ML-r2SCAN meta-GGA predicts that amorphous Si29Fe28Hf23K20 oxide (remark: a learned potential made the glass) has a total dielectric constant (electronic + ionic) of 9.4.

ML-r2SCAN meta-GGA gives the Cd3Te2O (11-1) surface (Cc, no. 9) a surface formation energy of 0.30 J/m2.